Estimates, from a fitted model

For each compound: ML-estimated stiffness coefficient C33 [gigapascals]; ML-estimated enthalpy of formation [eV/atom]; ML-estimated average volume per atom [Å³/atom]; ML-estimated Young's modulus [GPa]
La2MgNb2Ge2O11 203 -2.88 13.22 139
DyAsSe4 77 -0.90 25.9 45.0
intermetallic CdBi2 51 0.00 29.5 34.2
F 11.0 -0.22 15.15 8.9
Tl3P0.19As0.81Se3 30.6 -0.31 28.7 14.3
CoF5Rb3 54 -2.75 18.54 39.4
TaNi2Ga2N 306 -0.50 12.38 201
Gd2CoAg4Ge1.6Si0.4 147 -0.39 18.73 105